These calculated values have been blurred a little, so none is exact

Formula; Symmetry; System; Functional; Remark; Result
sphalerite-type cadmium(II) telluride; -; complex formed by a Ga-on-Cd substitution and a P-on-Te substitution; approximate HSE06; -; binding energy (energy cost of separating the pair) for Ga_Cd^{+1} + P_Te^{-1} → (Ga_Cd–P_Te)^{0} 0.4 eV
wurtzite AlN; P63mc; Zn on Al's site next to a vacancy of N; approximate HSE06; -; binding energy (energy cost of separating the pair) for Zn_Al^{-1} + Va_N^{-1} → (Zn_Al–Va_N)^{-2} 0.62 eV
4H-carborundum; -; complex formed by an Al-on-Si substitution and a C interstitial; approximate HSE06; -; binding energy (energy cost of separating the pair) for Al_Si^{-1} + C_i^{+2} → (Al_Si–C_i)^{+1} 1.5 eV
monoclinic zirconium(IV) oxide; P2_1/c; complex formed by a Ge-on-Zr substitution and a Si-on-Zr substitution; approximate HSE06; -; binding energy (energy cost of separating the pair) for Fermi level at the host's own trapped hole's level -0.2 eV
diamond cubic elemental silicon; -; complex formed by substitutional Pt and substitutional S; approximate HSE06; -; binding energy (energy cost of separating the pair) for neutral defects 2.19 eV
α-gallium mononitride; -; complex formed by a Ge-on-Ga substitution and a vacant N site; approximate HSE06; -; binding energy (energy cost of separating the pair) for Ge_Ga^{+1} + Va_N^{0} → (Ge_Ga–Va_N)^{+1} 0.16 eV
monoclinic hafnium(IV) oxide; P2_1/c; complex formed by an Al-on-Hf substitution and a F-on-O substitution; approximate HSE06; -; binding energy (energy cost of separating the pair) for Al_Hf^{-1} + F_O^{+1} → (Al_Hf–F_O)^{0} 0.33 eV
alpha-quartz silicon(IV) oxide; -; complex formed by a F-on-O substitution and a Mg-on-Si substitution; approximate HSE06; "the host may rearrange around F_O(0); the host may rearrange around Mg_Si(0)"; binding energy (energy cost of separating the pair) for neutral defects 6 eV
cubic Y2O3; Ia-3; N on O's site next to N on O's site; approximate HSE06; -; binding energy (energy cost of separating the pair) for neutral defects 1.28 eV
zinc-blende gallium monoarsenide; -; complex formed by a Ga-on-As antisite and a Se-on-As substitution; approximate HSE06; -; binding energy (energy cost of separating the pair) for Ga_As^{-2} + Se_As^{+1} → (Ga_As–Se_As)^{-1} 0.54 eV
β-Si3N4; P63/m; Mg on Si's site next to O on N's site; approximate HSE06; -; binding energy (energy cost of separating the pair) for Fermi level at the valence band maximum 0.74 eV
α-Al2O3; R-3c; Ca on Al's site next to Ga on Al's site; approximate HSE06; "some electrons of Ca_Al–Ga_Al(-3) may be the host's own; some electrons of Ga_Al(-2) may be the host's own"; binding energy (energy cost of separating the pair) for Ca_Al^{-1} + Ga_Al^{-2} → (Ca_Al–Ga_Al)^{-3} -0.45 eV
cubic scandium sesquioxide; Ia-3; complex formed by an Al-on-Sc substitution and a N-on-O substitution; approximate HSE06; -; binding energy (energy cost of separating the pair) for Al_Sc^{0} + N_O^{0} → (Al_Sc–N_O)^{0} 0.2 eV
ordered Hf0.5Zr0.5O2; Pc; complex formed by a C-on-O substitution and a Sc-on-Hf substitution, an ordered alloy; approximate HSE06; -; binding energy (energy cost of separating the pair) for C_O^{-2} + Sc_Hf^{-1} → (C_O–Sc_Hf)^{-3} -0.68 eV
molybdenite (moly disulfide); P6_3/mmc; complex formed by an O-on-S substitution and a vacant Mo site; approximate HSE06; v_Mo(-3) may not be converged; binding energy (energy cost of separating the pair) for Fermi level at the conduction band minimum 0.48 eV
anatase titanium(IV) oxide; I4_1/amd; complex formed by an Y-on-Ti substitution and a vacant O site; approximate HSE06; Y_Ti–v_O(+1) is lower with its parts further apart; binding energy (energy cost of separating the pair) for Y_Ti^{-1} + Va_O^{+2} → (Y_Ti–Va_O)^{+1} -0.33 eV